Approximate values from a learned model for materials that may not exist (not calculations).

non-crystalline AsSbSe (atomic ratio As:Sb:Se = 46:16:38) by ML-r2SCAN+D3 (remark: a learned potential made the glass) => predicted E_g (without band tails) 1.4 eV
non-crystalline Al–W–Si–O (18.7 at.% Al, 11.1 at.% W, 2.9 at.% Si and 67.3 at.% O) by ML-r2SCAN (remark: a learned potential made the glass) => predicted bandgap with tail states 3.2 eV
non-crystalline Si–Ti–O (32 at.% Si, 1.3 at.% Ti and 66.7 at.% O) by ML-r2SCAN (remark: a learned potential made the glass) => predicted bandgap with tail states 4.4 eV
amorphous Ge19Sb20Se39S22 by ML-HSE06 (remark: a learned potential made the glass) => predicted E_g (without band tails) 2.3 eV
non-crystalline Si–Mg–Ti–O (30.6 at.% Si, 2 at.% Mg, 1.4 at.% Ti and 66 at.% O) by ML-HSE06 (remark: a learned potential made the glass) => predicted bandgap with tail states 5.0 eV
non-crystalline AsSbTe (atomic ratio As:Sb:Te = 10:14:76) by ML-HSE06 (remark: a learned potential made the glass) => predicted E_g (without band tails) 1.1 eV
amorphous Ge14Ga3Te73Se10 by ML-r2SCAN+D3 (remark: a learned potential made the glass) => predicted E_g (without band tails) 1.0 eV
non-crystalline Mg–Te–O–N (20.3 at.% Mg, 20.3 at.% Te, 56.4 at.% O and 3 at.% N) by ML-HSE06 (remark: a learned potential made the glass) => predicted bandgap with tail states 3.7 eV